Estimates, from a fitted model

# ML-estimated melting temperature [K]; ML-estimated linear thermal expansion coefficient [×10⁻⁶ K⁻¹]; ML-estimated thermal conductivity λ [W m⁻¹ K⁻¹]; ML-estimated highest optical phonon frequency [cm⁻¹]
Li$_2$MnCd$_2$Br$_8$ is 722 24 0.80 264
LuCa2 is 1118 19 27.8 155
Br$_{0.97}$Cl$_{0.03}$ is 261 51 0.69 341
PtBr$_2$ is 677 24 3.78 252
PdTe$_2$AuF$_{13}$ is 488 24 0.89 681
SiRh5 is 1823 9 22.6 328
Rb$_{13}$Bi$_3$Te$_2$Br$_{30}$ is 780 36 0.279 191
Li$_2$CuF$_4$ is 964 21 2.61 634
tetragonal Dy$_{26}$Co$_8$Sn$_9$ [P4/mbm] is 1357 12 1.12 195
rhombohedral AgAs(GeS$_3$)$_2$ [R$\bar{3}$] is 809 13 0.89 438
SCl$_4$ is 254 38 1.33 533
NO$_3$ is 225 35 3.27 1908
HgSb is 543 15 3.48 147
Fe$_3$Ir is 1775 9 31.3 275
orthorhombic EuNiGeS$_4$ [Ama2] is 1268 12 1.59 412
BaNa$_2$Zn(PO$_4$)$_2$ is 1365 17 1.71 1116
DyCo6Sn6 is 1413 11 11.5 286
PCd is 1019 11 2.34 337
Cs$_{0.92}$Rb$_{1.08}$ is 316 62 24.9 132
monoclinic I$_2$O$_7$ [C2/c] is 483 28 5.6 912
Rb3Dy3RhF15 is 1103 21 1.04 559
HgH$_2$ is 302 30 2.90 1646
CeO is 2909 12 15.5 271
K2BiBr5 [Pnma] is 737 35 0.395 181